Estimated by a model fitted to DFT

With surrogate r2SCAN+rVV10, we obtain for a film of ruthenium (10-10) on indium phosphide (110) (remark: this method failed a lab check: work of separation) a work of separation of 2.95 J/m².